Within ML-r²SCAN+rVV10, P42/mnm RuO2(110) on F-43m GaAs(110) (remark: this method failed a lab check) is found to have a work of separation of 1.38 J/m².

Within ML-r²SCAN+rVV10, a cubic AlSb (110)/orthorhombic ScAlO$_3$ (001) stack (remark: this method failed a lab check) is found to have a work of separation of 1.04 J/m².

Within ML-r²SCAN+rVV10, an orthorhombic SiS$_2$ (110)/α-GaGeTe (0001) stack, coincidence cell 2 (remark: this method failed a lab check) is found to have a work of separation of 0.15 J/m².

a tetragonal CuGaSe$_2$ (101)/α-W (100) stack, coincidence cell 2 was studied in ML-r²SCAN+rVV10 (remark: this method failed a lab check), where its work of separation equals 2.98 J/m².